Approximate values: calculated results with some random noise added.

Turning to a LiPd(10-10) contact on LaYO3(100) (remark: this method failed a lab check: a barrier's change between two metals on one substrate), the approximate r2SCAN+rVV10 with HSE06 band edges φBp amounts to about 3.31 eV.
If you need the W_sep for Na3OCl(100) covered by ThSe(100) (remark: this method failed a lab check: work of separation), approximate r2SCAN+rVV10 gives about 1.45 J m⁻².
When Ag migration by the vacancy mechanism in Pt (Fm-3m, fcc, on Pt's site, paired with a vacancy of Pt) is treated with approximate DFT-r2SCAN, the vacancy formation energy (VFE) is 0.5 eV.
Next is Y in hcp Co at 650 K, where approximate DFT-r2SCAN puts the segregation free energy at grain boundaries (ΔF_seg) at -1.24 eV.
Based on approximate DFT-r2SCAN, the Em in the (0 1 0) plane (upper bound) for the Nb–vacancy pair moving on the Hf sublattice in hafnium oxide (Pca21, orthorhombic, polar orthorhombic, charge state -3) (remark: The r2SCAN search in the smaller supercell gave a path whose top lies 0.3 eV above this path's highest saddle in that same cell) is estimated at about 2.74 eV.
Checked the approximate DFT-r2SCAN (0/2+) defect level above the top of the valence band for a pair made of Si replacing Al and Cl replacing O (Si_Al–Cl_O) in alpha-alumina (R-3c, rhombohedral) and got about 5.11 eV.
Approximate DFT-r2SCAN | the a-SiO2/Ba3Ru interface (remark: a learned potential made the glass) | rigid work of separation | about 2.68 J m⁻²
Estimated metastable (5-/4-) defect level above the top of the valence band for a pair made of Ge replacing Y and Al replacing Y (Ge_Y–Al_Y) in cubic yttrium oxide (remark: some electrons of Al_Y–Ge_Y(-5) may be the host's own; Al_Y–Ge_Y(-5) may not be converged) (approximate DFT-HSE06): about 5.07 eV.
The valence band offset ΔEv (positive if lower in AgYTe2) that approximate r2SCAN+rVV10 with HSE06 band edges assigns to GeAsSe(001) on AgYTe2(001) is -1.39 eV.
System: Zn migration by the vacancy mechanism in TiN (Fm-3m, rock-salt, on Ti's site, paired with a vacancy of Ti); functional: approximate DFT-r2SCAN; migration barrier in all three dimensions: 3.51 eV.
The approximate DFT-r2SCAN value of the migration barrier in all three dimensions for Be migration by the interstitial mechanism in InP (F-43m, zinc-blende, charge +2) is 1.02 eV.
